Calculated results with some random noise added

Crystal & Space group & Case & Theory & Remark & Result \\
\hline
4H-SiC & - & Sc at a site normally held by Si next to the B-on-Si substitution & approximate HSE06 & - & energy lowering upon pairing, B_Si(-1) + Sc_Si(0) → B_Si–Sc_Si(-1) 0.8 eV \\
silicon & - & In in place of one Si atom next to Pt at a Si site & approximate HSE06 & - & binding energy with the Fermi level at the conduction band's bottom 0.31 eV \\
BN & F-43m & In migration by the interstitial mechanism, zinc-blende, charge +1 & approximate HSE06 & - & migration barrier (in all three dimensions) 5.92 eV \\
Hf0.5Zr0.5O2 in hafnia's polar orthorhombic form, with Hf and Zr in alternate (001) planes & - & W on the Hf site paired with Y in place of one Hf atom & approximate HSE06 & some electrons of W_Hf–Y_Hf(-5) may be the host's own; W_Hf–Y_Hf(-5) may not be converged; some electrons of W_Hf(-6) may be the host's own; W_Hf(-6) may not be converged; the host may rearrange around W_Hf(-6) & binding energy with the Fermi level at the conduction band's bottom -0.29 eV \\